Surrogate-model predictions

| crystal | method | remark | result |
|---|---|---|---|
| LiPd(0001) (P-6m2)/MgNb2O6(010) (Pbcn) | ML-estimated r2SCAN+rVV10 | this method failed a lab check: work of separation | interface separation energy 1.71 J/m2 |
| Fd-3m Ti2C(111) on P63/mmc CaIn2P2(0001) | ML-estimated r2SCAN+rVV10 | this method failed a lab check: work of separation | interface separation energy 3.04 J/m2 |
| Pm-3m MgAg(100) on Fm-3m PtSn2(111) | ML-estimated r2SCAN+rVV10 | - | interface separation energy 1.47 J/m2 |
| FeAs2(010) (Pnnm)/CdCN2(01-12) (R-3m) | ML-estimated r2SCAN+rVV10 | - | interface separation energy 0.75 J/m2 |
| Pt2Si(101) (I4/mmm)/HoTl(110) (Pm-3m) | ML-estimated r2SCAN+rVV10 | - | interface separation energy 3.04 J/m2 |
| LaH2(111) (Fm-3m)/Ti2C(111) (Fd-3m) | ML-estimated r2SCAN+rVV10 | - | interface separation energy 2.43 J/m2 |
| Co2Si(101) (Pnma)/YZn(100) (Pm-3m) | ML-estimated r2SCAN+rVV10 | - | interface separation energy 3.8 J/m2 |
| InP(110) (F-43m)/WS2(0001) (P63/mmc) | ML-estimated r2SCAN+rVV10 | - | interface separation energy 0.24 J/m2 |
| Al(100) (Fm-3m)/BaWO4(001) (I41/a) | ML-estimated r2SCAN+rVV10 | this method failed a lab check: work of separation | interface separation energy 0.58 J/m2 |
| Zr5Ge3(10-10) (P63/mcm)/NbC(100) (Fm-3m) | ML-estimated r2SCAN+rVV10 | - | interface separation energy 3.28 J/m2 |
| V6Si5(011) (Ibam)/Ti2InN(10-10) (P63/mmc) | ML-estimated r2SCAN+rVV10 | - | interface separation energy 1.99 J/m2 |
| AuZn(111) (Pm-3m)/LaMg(110) (Pm-3m) | ML-estimated r2SCAN+rVV10 | - | interface separation energy 2.65 J/m2 |
| Ce(111) on a Nb2O5(100) (B-type pentoxide structure) substrate | ML-estimated r2SCAN+rVV10 | this method failed a lab check: a work of adhesion's change between two substrates | work of interfacial separation per unit area 2.74 J/m2 |
| NbP(001) (I41md)/Pt(100) (Fm-3m) | ML-estimated r2SCAN+rVV10 | - | interface separation energy 5.46 J/m2 |
| Nb3Au(110) (Pm-3n)/TiAl3(112) (I4/mmm) | ML-estimated r2SCAN+rVV10 | - | interface separation energy 3.65 J/m2 |
| Rb2HgO2(110) (I4/mmm)/Mg2PN3(100) (Cmc21) | ML-estimated r2SCAN+rVV10 | - | interface separation energy 1.28 J/m2 |
| LaPd3(110) (Pm-3m)/V3Sb(110) (Pm-3n) | ML-estimated r2SCAN+rVV10 | - | interface separation energy 4.2 J/m2 |
| Cu3Sn(001) (Pmmn)/SrBi2Ta2O9(100) (Cmc21) | ML-estimated r2SCAN+rVV10 | this method failed a lab check: work of separation | interface separation energy 0.82 J/m2 |
| BaSb2O6(10-11) (P-31m)/InF3(10-14) (R-3c) | ML-estimated r2SCAN+rVV10 | - | interface separation energy 1.4 J/m2 |
| Li(111) (Im-3m)/LaOBr(001) (P4/nmm) | ML-estimated r2SCAN+rVV10 | this method failed a lab check: work of separation | interface separation energy 0.35 J/m2 |
| Mg(0001) (P63/mmc)/TaO2(110) (P42/mnm) | ML-estimated r2SCAN+rVV10 | - | interface separation energy 1.6 J/m2 |
| V3Ge(110) (Pm-3n)/Pd3Te2(010) (Cmcm) | ML-estimated r2SCAN+rVV10 | - | interface separation energy 3.95 J/m2 |
| As2Se3(010) (P21/c)/RbYS2(10-14) (R-3m) | ML-estimated r2SCAN+rVV10 | - | interface separation energy 0.37 J/m2 |
| Sr2GeSe4(100) (Ama2)/MgTe2O5(001) (Pbcn) | ML-estimated r2SCAN+rVV10 | - | interface separation energy 0.76 J/m2 |